A fitted model's guesses for possibly hypothetical materials.

Formula; Space group; Case; Theory; Remark; Result
Sr₂Zr₂In₃CuNi; P222₁, no. 17; -; ML-r2SCAN+rVV10; -; ωp 2.15 eV
zirconium carbide/InAlAs₂ (110) interface; -; -; ML-DFT-r2SCAN; -; interfacial energy 0.55 J/m^2
AuNbAl₆; P4/mmm, no. 123; -; ML-r2SCAN+rVV10; -; shear elastic modulus 85 GPa
amorphous Zn58Si24W18 oxide; -; -; ML-r2SCAN+rVV10; a learned potential made the glass; E-modulus 66 GPa
Ce₂NI₃; I4̄2m, no. 121; -; ML-DFT-r2SCAN; -; mean linear CTE at 300 K 17.8 ×10⁻⁶ K⁻¹
Y₂NiPt₄Ga₃; P4̄m2, no. 115; V_Ga×, Ga-rich; ML-DFT-r2SCAN; -; defect formation enthalpy ΔHf 1.87 eV
Ga₀.₇₅Al₀.₂₅P–GaSb₀.₀₆₂₅As₀.₉₃₇₅ heterointerface on a (001) GaP substrate; -; -; ML-HSE06 with spin–orbit coupling; this method failed a lab check; valence band step from GaAs₀.₉₃₇₅Sb₀.₀₆₂₅ to Al₀.₂₅Ga₀.₇₅P -1.01 eV
HfZrSb(101) surface; P4/nmm, no. 129; -; ML-DFT-r2SCAN; -; E_vac − EF 3.85 eV
HgV₂O₆; Pbcn, no. 60; -; ML-DFT-r2SCAN; without LO-TO splitting; ω_max(Γ) 931 cm^-1
germanium–Ga₀.₃₇₅Al₀.₆₂₅Sb heterointerface on a (110) InAs substrate; -; -; ML-HSE06 with spin–orbit coupling; this method failed a lab check; conduction band step from Ge to Al₀.₆₂₅Ga₀.₃₇₅Sb 1.29 eV
(Cs,Mo)Ox-inserted amorphous SiO₂/HfO₂ (inserted cations: 75% Cs, 25% Mo); -; -; ML-DFT-r2SCAN; "a learned potential made the glass; this method failed a lab check; the HfO2 is largely crystalline"; threshold voltage shift ΔVth -1.741 V
thallium (101̄0)/ML gallium telluride; -; -; ML-r2SCAN+rVV10; -; ideal work of separation (unrelaxed) 0.34 J/m^2
Th₂Fe₅Ge₄; R32, no. 155; -; ML-DFT-r2SCAN; -; electrical resistivity at 300 K 130 μΩ-cm
KNa₁₁BiV₃O₁₆; Cm, no. 8; -; ML-r2SCANh; -; heat of formation -2.11 eV per atom
Rh₂Co; P6₃/mmc, no. 194; -; ML-DFT-PBEsol; -; predicted band-gap energy 0.00 eV
KSb₀.₅Ta₀.₅O₃–sodium antimonate heterointerface on a (001) KNbO₃ substrate; -; -; an ML model of a dielectric-dependent hybrid with spin–orbit coupling; this method failed a lab check; conduction band step from KTa₀.₅Sb₀.₅O₃ to NaSbO₃ -2.30 eV
CdZnTe₂ (100) [zincblende (110)] on top of La₄Ti₃O₁₂ (101̄4); -; -; ML-r2SCAN+rVV10 with HSE06 band edges; -; valence band step from La₄Ti₃O₁₂ to CdZnTe₂ 2.41 eV
hafnium (0001) on top of sodium oxide (110); -; -; ML-r2SCAN+rVV10 with HSE06 band edges; -; electron injection barrier -0.03 eV
Ag2Ti4O9; C2/m; Nb on Ti's site; ML-DFT-HSE06; further charges may be stable; transition level ε(0/+1) measured from the VBM 2.58 eV
amorphous Hf84Cu16 oxide; -; -; ML-r2SCAN+rVV10; a learned potential made the glass; density (d) 9.19 g/cm3
β-Sc₁.₂₅In₀.₇₅O₃–β-In₀.₂₅Al₀.₇₅GaO₃ heterointerface on a (010) β-Al₀.₅Ga₁.₅O₃ substrate; -; -; an ML model of a dielectric-dependent hybrid with spin–orbit coupling; this method failed a lab check; conduction band step from β-In₀.₇₅Sc₁.₂₅O₃ to β-Al₀.₇₅In₀.₂₅GaO₃ -0.10 eV
RhGaRu₄; I4₁/amd, no. 141; -; ML-DFT-r2SCAN; -; ωp 4.61 eV
Pt₂Bi₃Sb(010) surface; Pbcn, no. 60; -; ML-DFT-r2SCAN; -; surface formation energy 0.56 J/m^2
TeZrCl₈; C2, no. 5; -; ML-DFT-r2SCAN; -; bulk modulus K 8.4 GPa
SrTa₄O₈; R3m, no. 160; -; ML-DFT-r2SCAN; -; shear elastic modulus 91 GPa
FeTe₂Se₃; P3̄m1, no. 164; -; ML-r2SCAN+rVV10; -; shear elastic modulus 14.6 GPa
Mg₂Zr₃In₂H₂Pd₃Rh₃; Pmmm, no. 47; -; ML-DFT-r2SCAN; -; predicted band-gap energy 0.00 eV
Ba(IO3)2; C2/c; -; ML-DFT-r2SCAN; -; total (electronic + ionic) dielectric constant 9.7
ZnV₃Al₂(101̄2) surface; P6₃/mmc, no. 194; -; ML-DFT-r2SCAN; -; E_vac − EF 4.09 eV
Mg2Sc2NiGePdO; P3m1; -; ML-DFT-r2SCAN; -; ωp 3.50 eV
AlAmTeO₆; P3̄1c, no. 163; -; ML-r2SCAN, quasi-harmonic to first order; -; αV/3 at 300 K (r2SCAN) 5.8 ×10⁻⁶ K⁻¹
Sc₄C₂InAs; P6̄m2, no. 187; -; ML-DFT-r2SCAN; -; shear elastic modulus 57 GPa